ML estimates for possibly hypothetical materials.

[ML-r²SCAN] hexagonal aluminium(II) oxide (space group P6_3/mmc, No. 194): bulk modulus B_0 = 76 GPa
[ML-r2SCAN+rVV10] cubic germanium (211) (space group Fd-3m, No. 227): specific surface energy = 1.3 J/m^2
[ML-r²SCAN] amorphous Hf38Si34Ni28 oxynitride with 47% N (remark: a learned potential made the glass): static relative permittivity ε_r = 15
[ML-r²SCAN] rhombohedral SnPt (01-12) (space group R-3m, No. 166): work function Φ = 4.5 eV
[ML-r2SCAN+rVV10] 1L-InSe supported on Zn(0001): rigid work of separation = 0.3 J/m^2
[an ML model of the study of adsorption in HSE06 (starting from r2SCAN's structures)] tetragonal lanthanum orthovanadate (118) (space group I4_1/amd, No. 141): NH3 adsorption energy (HSE06) = -0.8 eV
[an ML model of a dielectric-dependent hybrid+SOC] β-Al1.5In0.5O3/β-Al1.25In0.25Ga0.5O3 on β-In0.25Ga1.75O3(−201) (remark: this method failed a lab check): conduction band discontinuity ΔE_c (positive if higher in β-Al1.25In0.25Ga0.5O3) = -0.3 eV
[ML-r2SCAN with HSE06's shift] amorphous Si20Sb5S75 (remark: a learned potential made the glass; this method failed a lab check): predicted Tauc-plot optical bandgap = 2.4 eV
[ML-r2SCAN+U] FeWO3 (space group P-1): bulk modulus B_0 = 176 GPa
[ML-r2SCAN+rVV10] tetragonal Cd4TeSeS2 (114) (space group I-42m, No. 121): specific surface energy = 0.5 J/m^2
[ML-DD-RSH-CAM] ErRuO2F2 (space group P6122), F vacancy (remark: further charges may be stable; 4f levels left out): trap level E_t − E_v (0/-1) = 2.8 eV
[ML-HSE] orthorhombic MnCaSiS4 (space group Ama2, No. 40): ε_inf = 5.0
[ML-r2SCAN+rVV10] monolayer GeS on Cu(111): rigid work of separation = 1.1 J/m^2
[ML-r2SCAN with HSE06 band edges] monoclinic ZnCuAgSiSe4 (space group Cc, No. 9), Zn-on-Ag antisite (ZnAg) (remark: further charges may be stable): trap level E_t − E_v (+1/0) = 1.5 eV
[ML-r2SCAN+rVV10] a-Mg0.65Si0.35O0.38N0.647 (remark: a learned potential made the glass): formation energy = -1.8 eV atom⁻¹
[ML-r²SCAN] glaserite-type V2YRb3O8 (10-11), from the bulk band edges: ionization potential (IP) = 5.5 eV
[ML-r2SCAN with HSE06's shift] amorphous Al90Y10 oxide (remark: a learned potential made the glass; this method failed a lab check): predicted Tauc-plot optical bandgap = 5.8 eV
[ML-r2SCAN+rVV10, quasi-harmonic to first order] monoclinic Si3Sn3As9P2 (space group Pc, No. 7): direction-averaged linear expansion coefficient α_L(300 K) computed with the r2SCAN functional = 9 10⁻⁶/K
[ML-r2SCAN+rVV10] film of SiO2(101) [P4_12_12] on InAs(111)A, fit 3 (remark: this method failed a lab check): W_sep = 1.6 J/m^2
[ML-r2SCAN+D3] a-Si10As10Se80 (at.%) (remark: a learned potential made the glass): formation energy = -0.1 eV atom⁻¹
[ML-r2SCAN+rVV10] 1L-PtS2 supported on ZrSiS: rigid work of separation = 0.3 J/m^2
[ML-HSE] rhombohedral potassium tetraselenoantimonate (space group R3c, No. 161), K-on-Se antisite (KSe) (remark: further charges may be stable): trap level E_t − E_v (+1/0) = 1.5 eV
[ML-r2SCAN+rVV10 with HSE06 band edges] Ag(111) contact on LaRhO3(001) (remark: this method failed a lab check): n-type Schottky barrier = 0.9 eV
[ML-r²SCAN] triclinic WNa5SbSe2S6 (space group P-1, No. 2), 300 K: κ_L (isotopically pure) = 0.5 W/(m K)
[ML-r2SCAN with HSE06 band edges] rhombohedral Zn4Se3S (space group R3m, No. 160), N-on-S substitution (NS) (remark: further charges may be stable): trap level E_t − E_v (0/-1) = 0.1 eV
[ML-r²SCAN] HfO2/crystalline Ga3Ir interface, interfacial oxygen 2 nm⁻² (remark: a learned potential made the glass): unrelaxed work of adhesion = 2.0 J/m^2
[ML-r²SCAN] orthorhombic Sn6Ag25Al5Ge4 (space group Pmm2, No. 25): plasma energy = 4.5 eV
[ML-r²SCAN] triclinic C12H22N2O2S2 (space group P-1, No. 2): hole eff. mass = 8 m_e
[an ML model of the study of a defect (r2SCAN, against HSE06's band edges)] cubic bismuth orthosilicate (space group I-43d, No. 220), Mg interstitial (Mg_i) (remark: further charges may be stable): defect formation enthalpy at mid-gap E_F under the growth conditions most favourable to the defect = 2.5 eV
[ML-r2SCAN+rVV10] monoclinic ThCe2Rb3Se6 (space group C2/m, No. 12): formation energy from the elements = -1.9 eV atom⁻¹
[ML-HSE06+SOC] Cd0.0625Mg0.9375S/In0.1875Ga0.8125As0.625P0.375 on GaAs(110) (remark: this method failed a lab check): conduction band discontinuity ΔE_c (positive if higher in In0.1875Ga0.8125As0.625P0.375) = -0.4 eV
[ML-r2SCAN+rVV10 with HSE06 band edges] 1L-Bi2Se3 supported on Ag(110) (remark: this method failed a lab check): n-type Schottky barrier = -0.9 eV